Machine-learning estimates, not calculations

| formula | functional | remark | ideal work of separation [J/m²] |
|---|---|---|---|
| Be (0001)/Si2N2O (010) (sinoite type) interface | ML-r²SCAN+rVV10 | this method failed its lab check | 1.88 |